Surrogate-model predictions

Calculations on a film of Ta (110) on IrO2 (100) with ML-r2SCAN+rVV10 (remark: this method has passed no lab check, and failed one on pairs that react) yield a work of separation (WoS) of 5.5 J m-2.

With ML-r2SCAN+rVV10, we obtain for I4/mcm CuAl2(211) on Fm-3m Pd(100) a work of interfacial separation of 4.83 J m-2.

Calculations on the Ca4As2O (001) (I4/mmm)/CaS (100) (Fm-3m) interface with ML-r2SCAN+rVV10 yield a work of interfacial separation of 0.49 J m-2.

With ML-r2SCAN+rVV10, we obtain for a film of CuPd (110) on Ca-ended CaZrO3 (010) (remark: this method failed a lab check: a work of adhesion's change between two substrates) a work of separation (WoS) of 1.18 J m-2.

With ML-r2SCAN+rVV10, we obtain for the SrZn2As2 (0001) (P-3m1)/CdSe (10-10) (P63mc) interface a work of interfacial separation of 0.82 J m-2.

Calculations on the Sr3Sn2O7 (100) (Cmcm)/Cu3TaTe4 (110) (P-43m) interface with ML-r2SCAN+rVV10 yield a work of interfacial separation of 0.66 J m-2.

Calculations on Pm-3m TmIn3(110) on Pnma GdScO3(001) with ML-r2SCAN+rVV10 (remark: this method failed a lab check: work of separation) yield a work of interfacial separation of 1.55 J m-2.

Calculations on the Xe (110) (Fm-3m)/SrSe (100) (Fm-3m) interface with ML-r2SCAN+rVV10 yield a work of interfacial separation of 0.14 J m-2.

Calculations on the MgBr2 (0001) (P-3m1)/Al5C3N (0001) (P63/mmc) interface with ML-r2SCAN+rVV10 yield a work of interfacial separation of 0.27 J m-2.

With ML-r2SCAN+rVV10, we obtain for In(101) on Co-ended CoSi(111) (FeSi structure) (remark: this method has passed no lab check, and failed one on pairs that react) a work of separation (WoS) of 2 J m-2.

With ML-r2SCAN+rVV10, we obtain for the Be (0001) (P63/mmc)/V2Se9 (110) (C2/c) interface (remark: this method failed a lab check: work of separation) a work of interfacial separation of 1.05 J m-2.

With ML-r2SCAN+rVV10, we obtain for the ZrNi3 (10-11) (P63/mmc)/Ru (10-10) (P63/mmc) interface a work of interfacial separation of 4.99 J m-2.

With ML-r2SCAN+rVV10, we obtain for the ScSb (100) (Fm-3m)/Ba2MgWO6 (100) (Fm-3m) interface (remark: this method failed a lab check: work of separation) a work of interfacial separation of 1.35 J m-2.

With ML-r2SCAN+rVV10, we obtain for the TaC (100) (Fm-3m)/NaLuS2 (10-14) (R-3m) interface (remark: this method failed a lab check: work of separation) a work of interfacial separation of 0.71 J m-2.

With ML-r2SCAN+rVV10, we obtain for the BaSe (100) (Fm-3m)/SrHBr (001) (P4/nmm) interface a work of interfacial separation of 0.22 J m-2.

Calculations on the Nb3Al2C (100) (P4132)/PtTe2 (0001) (P-3m1) interface with ML-r2SCAN+rVV10 yield a work of interfacial separation of 1.53 J m-2.